Estimates for ideal, clean interfaces

BaMoO4(001) [I4_1/a] on SnO(001) [P4/nmm] by estimated r2SCAN+rVV10 → work of separation 0.4 J/m²
P42/mnm ZnF2(100) on Fm-3m NaBr(100) by estimated r2SCAN+rVV10 → work of separation 0.36 J/m²
RuTe2(100) [Pa-3] on AgLaOS(001) [P4/nmm] by estimated r2SCAN+rVV10 → work of separation 0.96 J/m²
TiAl(101) [P4/mmm] on LaGaO3(110) [Pnma] by estimated r2SCAN+rVV10 (remark: this method failed a lab check: work of separation) → work of separation 2.04 J/m²
Zr5Te4(100) [I4/m] on YPtSb(110) [F-43m] by estimated r2SCAN+rVV10 (remark: this method failed a lab check: work of separation) → work of separation 0.78 J/m²
HfGe2(010) [Cmcm] on V3B4(001) [Immm] by estimated r2SCAN+rVV10 → work of separation 3.91 J/m²
P4/nmm Ta2Se(001) on R3m InSe(0001) by estimated r2SCAN+rVV10 (remark: this method failed a lab check: work of separation) → work of separation 0.36 J/m²
Re(0001) [P6_3/mmc] on Ni2Si(100) [Pnma] by estimated r2SCAN+rVV10 → work of separation 4.39 J/m²
TiRe(110) [Pm-3m] on IrAs3(110) [Im-3] by estimated r2SCAN+rVV10 (remark: this method failed a lab check: work of separation) → work of separation 3.5 J/m²
ZrGe2(001) [Cmcm] on Pd16S7(110) [I-43m] by estimated r2SCAN+rVV10 → work of separation 2.92 J/m²
InAs(100) [F-43m] on Sr2ZnN2(001) [I4/mmm] by estimated r2SCAN+rVV10 → work of separation 0.83 J/m²
Ta(110)/V-terminated V2AlC(0001) by estimated r2SCAN+rVV10 (remark: this method has passed no lab check, and failed one on pairs that react) → work of separation 5.21 J/m²